Machine-learning estimates, not calculations

alpha-quartz SiO₂, selenium substituting for oxygen paired with a sodium interstitial defect (Se_O–Naᵢ) by ML-predicted HSE06 hybrid DFT -> E_b (positive = bound) for Se_O[2+] + Naᵢ[1+] ⇌ (Se_O-Naᵢ)[3+] -1.61 eV
GaSb-I, arsenic substituting for gallium paired with beryllium substituting for gallium (AsGa–BeGa) by ML-HSE06 hybrid DFT (remark: shallow levels aren't counted) -> E_c − ε(0/1-) 0.16 eV
diamond cubic Si (Fd-3m, No. 227), nitrogen interstitial defect paired with interstitial silicon (Nᵢ–Siᵢ) by ML-HSE06 hybrid DFT -> E_b (positive = bound) for neutral defects 3.02 eV
4H-SiC (P6₃mc, No. 186), selenium substituting for silicon paired with a chlorine interstitial defect (Se_Si–Clᵢ) by surrogate HSE06 hybrid DFT -> E_b (positive = bound) for Fermi energy at the valence band edge -0.88 eV
zinc-blende InP (F-43m), interstitial Fe next to interstitial P by ML-predicted HSE06 hybrid DFT -> E_b (positive = bound) for Feᵢ[0] + Pᵢ[0] ⇌ (Feᵢ-Pᵢ)[0] 0.92 eV
Sc2O3 (Ia-3), B migration by the vacancy mechanism, bixbyite, on Sc's site, paired with a vacancy of Sc, charge -3 by ML-estimated HSE06 hybrid DFT -> migration barrier 2.08 eV
cubic ZnS, aluminum substituting for zinc paired with carbon substituting for sulfur (AlZn–CS) by ML-estimated HSE06 hybrid DFT -> E_b (positive = bound) for Al_Zn[1+] + C_S[1-] ⇌ (Al_Zn-C_S)[0] 0.92 eV
hexagonal BN, scandium substituting for boron paired with yttrium substituting for boron (ScB–YB) by ML-estimated HSE06 hybrid DFT (remark: shallow levels aren't counted) -> ε(2+/1+) − E_v 0.15 eV